These calculated values have been blurred a little, so none is exact.

Checked the approximate HSE06 pairing energy (isolated defects minus complex) for neutral defects for Ge on In's site next to N on O's site in bixbyite In2O3 (Ia-3) and got 0.95 eV.
The predicted pairing energy (isolated defects minus complex) for neutral defects for H at an interstitial site adjacent to an O-on-N substitution (H_i–O_N) in β-silicon nitride (P6_3/m, no. 176) (remark: the host may rearrange around O_N–H_i(0); the host may rearrange around O_N(0)), using approximate HSE06, is 4.26 eV.
What does approximate HSE06 give for the pairing energy (isolated defects minus complex) for neutral defects of a Si-on-Hf substitution adjacent to a C-on-O substitution (Si_Hf–C_O) in m-hafnium oxide? 1.61 eV.
Approximate HSE06 puts the pairing energy (isolated defects minus complex) for neutral defects for Ti on Zr's site next to Y on Zr's site in monoclinic ZrO2 (P21/c) at 0.51 eV.
With the approximate HSE06 functional, the pairing energy (isolated defects minus complex) for neutral defects for a missing Ga atom adjacent to an O-on-N substitution (v_Ga–O_N) in gallium nitride works out to about 3.43 eV.
Checked the approximate HSE06 pairing energy (isolated defects minus complex) for neutral defects for S on As's site next to Se on As's site in zinc-blende GaAs (F-43m) (remark: the host may rearrange around S_As–Se_As(0)) and got 0.85 eV.
Approximate HSE06 puts the pairing energy (isolated defects minus complex) for neutral defects for a vacancy of W next to a vacancy of W in 2H-WSe2 (P63/mmc) at about 2.9 eV.
Going by approximate HSE06, the pairing energy (isolated defects minus complex) for neutral defects for a substitutional O impurity adjacent to a substitutional Mg impurity (O_C–Mg_C) in carbon (Fd-3m, no. 227) should be 5.1 eV.
Using approximate HSE06, we find that the pairing energy (isolated defects minus complex) for neutral defects for a W-on-Hf substitution adjacent to a Si-on-Hf substitution (W_Hf–Si_Hf) in monoclinic hafnium oxide (P2_1/c, no. 14) is about 0.50 eV.
Turning to a missing C atom adjacent to a P-on-Si substitution (v_C–P_Si) in zinc blende silicon carbide, the approximate HSE06 pairing energy (isolated defects minus complex) for neutral defects amounts to about 0.8 eV.
Our approximate HSE06 estimate of the pairing energy (isolated defects minus complex) for neutral defects for As on Ga's site next to Se on As's site in zinc-blende GaAs (F-43m) is 1.15 eV.
